Surrogate-model predictions for known or invented materials (not first-principles results)

| Compound | Symmetry | Case | Method | Remark | Result |
|---|---|---|---|---|---|
| double perovskite Sr₂ScSbO₆ | P2₁/c, monoclinic | neutral point defect V_O, O-rich limit | ML-r²SCAN | - | formation energy 4.7 eV |
| VS₂/ML SnSe contact | - | - | ML-r2SCAN+rVV10 | - | work of separation without relaxation 0.4 J/m^2 |
| In0.3125Al0.6875P/Al0.5625Ga0.4375As0.4375P0.5625 on GaAs0.875Sb0.125(001) | - | - | ML-HSE06 + spin-orbit coupling | this method failed a lab check | CBM of Al₀.₅₆₂₅Ga₀.₄₃₇₅As₀.₄₃₇₅P₀.₅₆₂₅ relative to In₀.₃₁₂₅Al₀.₆₈₇₅P 0.1 eV |
| RbF (100)/AgInSe₂ (101) | - | - | ML-r2SCAN+rVV10 with HSE06 band edges | - | VBM of RbF relative to AgInSe₂ -2.7 eV |
| tetragonal Pt₄B | P4/nmm, tetragonal | (001)-oriented surface | ML-r2SCAN+rVV10 | - | work function φ 5.7 eV |
| Ti3Be on amorphous HfSiO4 | - | - | ML-r²SCAN | a learned potential made the glass; this method failed a lab check | eWF 3.9 eV |
| rhombohedral ScMn₂Co₉ | R-3m, rhombohedral | - | ML-r²SCAN | - | resistivity ρ at 300 K 25 μΩ·cm |
| TiAl3 on β-Ga2O3(100) | - | - | ML-r2SCAN with HSE06 band edges | this method failed a lab check | n-type SBH 0.0 eV |
| orthorhombic KVO₃·H₂O | Pna2₁, orthorhombic | - | ML-r²SCAN | - | estimated bandgap energy 3.6 eV |
| monoclinic GdBiO₃ | P2₁/m, monoclinic | neutral point defect V_O, O-rich limit | ML-r²SCAN | - | formation energy 3.7 eV |
| Zn0.4375Cd0.5625S/In0.0625Al0.875Ga0.0625As on GaAs(001) | - | - | ML-HSE06 + spin-orbit coupling | this method failed a lab check | VBM of Zn₀.₄₃₇₅Cd₀.₅₆₂₅S relative to In₀.₀₆₂₅Al₀.₈₇₅Ga₀.₀₆₂₅As -1.2 eV |
| Pt₃Ga/AlP (001) contact | - | - | ML-r2SCAN with HSE06 band edges | this method failed a lab check | n-type SBH 0.8 eV |
| tetragonal HfO₂ (100)/Y₂Si₂O₇ (010) | - | - | ML-r2SCAN+rVV10 with HSE06 band edges | - | VBM of HfO₂ relative to Y₂Si₂O₇ 0.2 eV |
| ErAu on GaAs(110) | - | - | ML-r²SCAN | - | interface energy per unit area -0.2 J/m^2 |
| cubic Ir₂FeP | Fm-3m, cubic | - | ML-r²SCAN | - | G 53 GPa |
| monoclinic Mn₃GeO₈ | C2, monoclinic | point defect N_O | an ML model of the study of a defect (r2SCAN, against HSE06's band edges) | further charges may be stable | ΔEf of the defect at midgap under optimal growth conditions for its formation 3.9 eV |